Estimated by a model fitted to DFT

[surrogate HSE06] bulk 2H-MoS₂ (P6₃/mmc, #194), Caᵢ migration, +2 charge state: migration barrier = 1.31 eV
[ML-r2SCAN] HfO2 (Pca21), N migration by the interstitial mechanism, polar orthorhombic, charge +1: migration barrier = 1.29 eV
[ML-HSE06] α-Al2O3 (R-3c), C on O's site next to Te on O's site: binding energy (positive if they attract) (C_O(-1) + Te_O(0) → C_O–Te_O(-1)) = 0.8 eV
[ML-estimated HSE06] alpha-GaN, silicon–lanthanum complex (Si(Ga)–La(Ga)): binding energy (positive if they attract) (Fermi level at the valence band's top) = 0.02 eV